Surrogate-model predictions

| Compound | Theory | Work of separation [J/m²] |
|---|---|---|
| tetragonal NbGa$_3$(101)/hexagonal WC(11-20) interface | ML-estimated r2SCAN+rVV10 | 3.75 |
| I-42d CuInSe2(101) on I4/mmm Ba2ZnN2(110) | ML-estimated r2SCAN+rVV10 | 1.21 |